Surrogate-model predictions

compound  functional  remark  ideal work of separation (W<sub>sep</sub>) [J m-2]
α-MoB(001)/hexagonal Ti<sub>5</sub>Si<sub>3</sub>(10-10) interface  ML-predicted r2SCAN+rVV10  -  4.63
B2 HoRh(110)/monoclinic Ta<sub>2</sub>Se<sub>3</sub>(10-1) interface  ML-predicted r2SCAN+rVV10  -  1.82
trigonal Ta<sub>2</sub>C(10-10)/orthorhombic ZrSi(001) interface  ML-predicted r2SCAN+rVV10  -  4.29
fcc Ag(110)/orthorhombic BaI<sub>2</sub>(001) interface  ML-predicted r2SCAN+rVV10  this method failed a lab check: work of separation  0.55
cubic TiW(100) [bcc (100)]/tetragonal CuAu(101) interface  ML-predicted r2SCAN+rVV10  -  3.46
MoSi2-type TaNi<sub>2</sub>(110)/CsCl-type TmTl(111) interface  ML-predicted r2SCAN+rVV10  -  2.95
cubic LaZn(111)/hexagonal BN(0001) interface  ML-predicted r2SCAN+rVV10  this method failed a lab check: work of separation  0.37
cubic FeRh(100)/tetragonal Mo<sub>5</sub>Ge<sub>3</sub>(110) interface  ML-predicted r2SCAN+rVV10  -  4.15
hexagonal VP(10-10)/tetragonal Nd<sub>2</sub>O<sub>2</sub>Te(103) interface  ML-predicted r2SCAN+rVV10  this method failed a lab check: work of separation  0.74
L21 Co<sub>2</sub>FeAl(111)/tetragonal Nb<sub>4</sub>O<sub>5</sub>(201) interface  ML-predicted r2SCAN+rVV10  -  2.9
cubic CoAl(111)/tetragonal Nb<sub>5</sub>Se<sub>4</sub>(110) interface  ML-predicted r2SCAN+rVV10  -  2.41
trigonal Pr<sub>2</sub>O<sub>2</sub>S(0001)/cubic Na<sub>2</sub>Se(111) interface  ML-predicted r2SCAN+rVV10  -  0.44